Estimates, from a fitted model

compound | ML-estimated thermal expansion coefficient [10⁻⁶ K⁻¹]
Y3CaSi8: 13
TiPRh: 9
MoNb5: 7.2
nickel(II) stannate: 9
NaGd(MoO4)2: 13
Sn2Eu: 17
InFeS: 16
Rh3Al2: 10
ReGa4Mn5S14: 11
Au2Cr: 15
silicon monobromide (P42/nmc): 24
TiZrH7: 14
RuMgSrS4 (Pnma): 12
CeIrS4 (I41/amd): 9
Cs2.7K0.3NaMo2O8: 30
CuSi2V3: 10